formula & theory & remark & CBM of the second layer relative to the first layer [eV] \\
\hline
junction between InAlAs (In content 43.75%) and AlGaAs (Al content 75%) grown on InP(001) & ML-HSE06 + spin-orbit coupling & this method failed a lab check & 0.10 \\